Formula, Symmetry, Method, Real part of the dielectric function at 633 nm
Nb3IrPt2, P4/mmm, ML-DFT-r2SCAN, -2.4
monoclinic GaPdCa2, #11, ML-DFT-r2SCAN, -7.6
hexagonal Sn2Co5FeZn4Sr2, #187, ML-DFT-r2SCAN, -4.1
orthorhombic Hf2CaLa2Ge, #72, ML-DFT-r2SCAN, -2.2